{"formula": "Al2Ge2O7", "sg": "C2/c", "case": "bromine interstitial defect (Br(i))", "xc": "an ML model of the study of a defect (r2SCAN, against HSE06's band edges, with one trapped carrier's self-interaction removed)", "remark": "further charges may be stable", "formation energy of the defect with the Fermi level at mid-gap, under growth conditions that favour it [eV]": 3.80}
{"formula": "Zn(AsF6)F", "sg": "Imma", "case": "silicon incorporated on the zinc sublattice (SiZn), growth conditions giving the lowest defect formation energy", "xc": "ML-r2SCAN with HSE06 band edges", "remark": "further charges may be stable", "E_form (EF at midgap) [eV]": 1.49}
{"formula": "Rb2MgH3F", "sg": "Immm", "case": "magnesium vacancy defect (VMg), growth conditions giving the lowest defect formation energy", "xc": "ML-r2SCAN with HSE06 band edges", "remark": "further charges may be stable", "E_form (EF at midgap) [eV]": 2.39}
{"formula": "AgZnPS4", "sg": "Pna21", "case": "interstitial H, in the growth that favours it most", "xc": "ML-r2SCAN with HSE06 band edges", "remark": "further charges may be stable", "E_form (EF at midgap) [eV]": 1.75}